| crystal | symmetry | functional | reflectivity (550 nm) [%] |
|---|---|---|---|
| HfTi2Ag | P4mm | ML-r2SCAN | 62 |